At the ML-r2SCAN+rVV10 level, ferroelectric orthorhombic HfO2 (110) with an AgLaOS (001) overlayer shows a smallest cross-interface atomic separation of 2.16 Å.